## CaCu2 (P2)
ML-r²SCAN results
lowest plasmon: 9.2 eV

## Sr5Cu2Ge5 (C2/m, no. 12)
ML-r²SCAN results
lowest plasmon: 12.2 eV

## LaFe3Ru4O12 (Im-3)
ML-r²SCAN results
lowest plasmon: 10.6 eV

## Nb4Al5In (P4/mmm)
ML-r²SCAN results
lowest plasmon: 17.6 eV

## Sr2AlSn2 (Ibam, no. 72)
ML-r²SCAN results
lowest plasmon: 11.5 eV

## SrMg4AgCu2 (R-3m, no. 166)
ML-r²SCAN results
lowest plasmon: 9.6 eV

## VNi6Ga (P4/mmm, no. 123)
ML-r²SCAN results
lowest plasmon: 14.9 eV

## Hf2TaCo2 (Immm)
ML-r²SCAN results
lowest plasmon: 18.5 eV

## Sr6VSiGe10 (Cmcm, no. 63)
ML-r²SCAN results
lowest plasmon: 13.4 eV

## Ni5Be4Si2 (P-3m1, no. 164)
ML-r²SCAN results
lowest plasmon: 20.3 eV

## Sc3Co (Pnma, no. 62)
ML-r²SCAN results
lowest plasmon: 13.0 eV

## ZrZnBi2 (Pnnm, no. 58)
ML-r²SCAN+rVV10 results
lowest plasmon: 15.1 eV

## ZnTi2Sn3 (Pn-3m, no. 224)
ML-r²SCAN results
lowest plasmon: 15.2 eV

## Ga5AlSn4 (P4/mmm)
ML-r²SCAN results
lowest plasmon: 13.5 eV

## Ta5Ru4Rh (P4/mmm, no. 123)
ML-r²SCAN results
lowest plasmon: 15.1 eV

## Pd4InSn (Pmc21, no. 26)
ML-r²SCAN results
lowest plasmon: 13.2 eV

## La4Co3Sr16 (P4/mmm, no. 123)
ML-r²SCAN results
lowest plasmon: 7.0 eV

## YNiZnSn2 (I4, no. 79)
ML-r²SCAN results
lowest plasmon: 13.9 eV

## Zr2Ni2Cu2YAl (P-4m2)
ML-r²SCAN results
lowest plasmon: 14.3 eV

## RhGaIr (P4/nmm)
ML-r²SCAN results
lowest plasmon: 20.4 eV

## La3Zn4Ni12P4S (Pmmm, no. 47)
ML-r²SCAN results
lowest plasmon: 15.7 eV

## Sr4ZnAl3 (Pmm2, no. 25)
ML-r²SCAN results
lowest plasmon: 10.1 eV

## Ca2YPt9 (R-3m)
ML-r²SCAN results
lowest plasmon: 14.4 eV

## Nb4GeC2N (P-6m2)
ML-r²SCAN results
lowest plasmon: 20.9 eV